Estimated by a model fitted to DFT

ML-predicted r2SCAN gives Si-site Mo with an adjacent Si vacancy in the -2 charge state in 3C-SiC an energy barrier for diffusion (excluding formation) of 4.03 eV.
ML-estimated HSE06 predicts that the -1 state of Cl interstitial in silicon has a kinetic barrier to long-range diffusion of 1.36 eV.
ML-r2SCAN predicts that Nb(i) [+1] in SnO (tetragonal) has a migration barrier of 1.08 eV.
ML-estimated r2SCAN predicts that interstitial Re in charge state +1 in rhombohedral YOF has a migration energy of 1.82 eV.
estimated HSE06 gives the +2 state of the interstitial Nb atom in tetragonal ZrO2 a migration barrier of 2.02 eV.
ML-predicted HSE06 predicts that Zr on interstitial sites with charge 0 in Sc2O3 (bixbyite) has a rate-limiting migration barrier of 1.92 eV.
estimated r2SCAN predicts that O-site Se with an adjacent O vacancy with charge 0 in La2O3 (P-3m1) (hexagonal) has a kinetic barrier to long-range diffusion of 2.83 eV.
ML-estimated r2SCAN gives interstitial W atoms, q = +2 in GeO2 (P42/mnm) (rutile) a rate-limiting migration barrier of 2.12 eV.
estimated r2SCAN gives interstitially diffusing Mo with charge +4 in ZnSe (F-43m) (zinc-blende) a migration barrier of 1.49 eV.
ML-r2SCAN gives the +2 state of substitutional F on the Te sublattice diffusing with a Te vacancy in ZnTe (F-43m) (zinc-blende) a diffusion barrier of 1.71 eV.
ML-estimated HSE06 predicts that As migration by the interstitial mechanism in Al2O3 (R-3c) (corundum, charge +3) has a rate-limiting migration barrier of 3.04 eV.
ML-r2SCAN gives H_Ge bound to a nearest-neighbour Ge vacancy in charge state +1 in germanium a migration energy of 1.28 eV.
surrogate r2SCAN predicts that the +5 state of diffusing Bi interstitials in HfSiO4 (zircon-type) has a rate-limiting migration barrier of 1.88 eV.
estimated r2SCAN predicts that interstitially diffusing Sr in charge state +2 in wurtzite AlN has a migration barrier of 1.1 eV.
surrogate HSE06 gives Pd on interstitial sites in charge state +1 in InP (zinc-blende) a migration enthalpy of 0.48 eV.
surrogate r2SCAN predicts that S substituting N and migrating via a N vacancy, q = 0 in Si2N2O (Cmc21) (orthorhombic) has a diffusion barrier of 4.61 eV.